Formula; Symmetry; Theory; Result
Ra4CaMgAl4N8; P-1; ML-r²SCAN; electronic permittivity by r2SCAN 5.76
Ba3MoO6; C2/m; ML-HSE; electronic permittivity 4.23
BaCdB2O5; C2; ML-HSE; electronic permittivity 2.94
Te16SeO47; R-3; ML-r²SCAN; electronic permittivity 4.60
Bi3Fe2SbO10; P2_1; ML-HSE; electronic permittivity 5.25
Ca3VCo6BO16; P6_3/m; ML-r2SCAN and HSE06; electronic permittivity 5.00
ZnGaSN; Pca21; ML-HSE; electronic permittivity 5.45
C10H12Br4O; P21; ML-HSE; electronic permittivity 2.81
InGaBi2O6; Cm; ML-r²SCAN; electronic permittivity by r2SCAN 5.28
Li4CrW3O12; P1; ML-r2SCAN+U and HSE06; electronic permittivity 5.46
TiSn3O8; P-1; ML-HSE; electronic permittivity 4.39
Rb3Br2Cl; P4/mmm; ML-r²SCAN; electronic permittivity by r2SCAN 2.40
V2FeO4F9; Cmcm; ML-HSE; electronic permittivity 2.70
calcium indium oxide; Fd-3m; ML-r²SCAN; electronic permittivity by r2SCAN 3.67
LiInSi2O6; C2/c; ML-r²SCAN; electronic permittivity 2.92
SrAl2TeO6; C2/c; ML-HSE; electronic permittivity 3.19